formula; symmetry; case; functional; result
Ti3Mo2Al3 (100); Amm2; -; ML-RPBE; adsorption energy of CO by RPBE -2.18 eV
V7NbSi16 (110); F222; -; ML-RPBE; adsorption energy of N by RPBE -0.95 eV
MgZr3N (130); Cmcm; -; ML-RPBE; adsorption energy of S by RPBE -3.38 eV
LiAg2Pb2 (112); P4/nmm; -; ML-RPBE; adsorption energy of CO by RPBE -0.23 eV
ScCoSi (001); P4/nmm; -; ML-RPBE; adsorption energy of N by RPBE -0.95 eV
Mg2Ni6N (331); Fm-3m; -; ML-RPBE; adsorption energy of H by RPBE -0.71 eV
CaRh10Cu18Zn3 (111); P4/mmm; -; ML-RPBE; adsorption energy of CO by RPBE -1.99 eV
Sc17Zn11Co21Sn2 (10-12); P63/mmc; -; an ML model of the study of adsorption in HSE06 (starting from r²SCAN's structures); adsorption energy of H by HSE06 -0.95 eV
Mn2Pt8P (001); P4/mmm; -; ML-RPBE; adsorption energy of H by RPBE -0.33 eV
NpRhIr (013); Imma; -; an ML model of the study of adsorption in HSE06+D4 (starting from r²SCAN's structures); adsorption energy of NH3 by HSE06+D4 -1.17 eV
Rh3InSn (10-14); R-3m; -; ML-RPBE; adsorption energy of S by RPBE -1.38 eV
TaIr5 (001); P4/mmm; -; ML-RPBE; adsorption energy of CO by RPBE -1.80 eV
SrSmCuS3 (001); Pnma; -; an ML model of the study of adsorption in HSE06 (starting from r²SCAN's structures); adsorption energy of S by HSE06 0.28 eV
Y2NbSc; P63/mmc; (0001) surface; an ML model of the study of adsorption in HSE06+D4 (starting from r²SCAN's structures); adsorption energy of O by HSE06+D4 -3.67 eV
Ga8Co3Pd2Ru3 (010); P-1; -; ML-r²SCAN; adsorption energy of C by r2SCAN 2.74 eV
HfPdAgAl; F-43m; (100) surface; an ML model of the study of adsorption in HSE06 (starting from r²SCAN's structures); adsorption energy of H by HSE06 -0.64 eV
Mo3Ni11Te2 (001); I4/mmm; -; ML-r²SCAN; adsorption energy of H by r2SCAN -0.03 eV
SmRhAg2; Cmcm; (010) surface; ML-RPBE; adsorption energy of O by RPBE -0.46 eV
FeN (iron mononitride); F-43m; (110)-oriented surface; ML-RPBE; adsorption energy of CO by RPBE -0.91 eV
NiCuZnSn (100); I4mm; -; ML-RPBE; adsorption energy of H by RPBE -0.13 eV
La2Ni4AuAs3 (103); P4mm; -; ML-r²SCAN; adsorption energy of H by r2SCAN -0.36 eV
Zr5Ba3; I4/mcm; (101) surface; ML-RPBE; adsorption energy of H by RPBE -0.78 eV
FeNb2O3; P4/mmm; (103) surface; ML-RPBE; adsorption energy of H by RPBE -0.60 eV
Li2Mo3S4 (11-1); P-1; -; ML-RPBE; adsorption energy of OH by RPBE 0.19 eV